Estimated by a model fitted to DFT

Within ML-r2SCAN+rVV10, a NbGa3(101) (I4/mmm)/TbHg(100) (Pm-3m) stack is found to have an ideal work of separation (W_sep) of 3.15 J/m2.
a HfSe2(0001) (P-3m1)/GeSb2Te4(0001) (R-3m) stack was studied in ML-r2SCAN+rVV10, where its ideal work of separation (W_sep) equals 0.25 J/m2.
Within ML-r2SCAN+rVV10, P63/mmc Re(10-11) on P-43m Cu3NbSe4(100) (remark: this method failed a lab check: work of separation) is found to have an ideal work of separation (W_sep) of 2.13 J/m2.
Within ML-r2SCAN+rVV10, a ThO2(111) (Fm-3m)/AgBr(100) (Fm-3m) stack is found to have an ideal work of separation (W_sep) of 0.54 J/m2.
a Ta2C(0001) (P-3m1)/Sn(110) (I41/amd) stack was studied in ML-r2SCAN+rVV10, where its ideal work of separation (W_sep) equals 3.26 J/m2.
Within ML-r2SCAN+rVV10, a GaAs(110) (F-43m)/InGaP2(112) (P-4m2) [zincblende (110)] stack is found to have an ideal work of separation (W_sep) of 1.77 J/m2.
Within ML-r2SCAN+rVV10, a Cu3Sn(100) (Pmmn)/TaRu(110) (P4/mmm) stack is found to have an ideal work of separation (W_sep) of 3.41 J/m2.
I-42d ZnSnP2(100) on Ia-3 Pr2O3(100) was studied in ML-r2SCAN+rVV10, where its ideal work of separation (W_sep) equals 1.17 J/m2.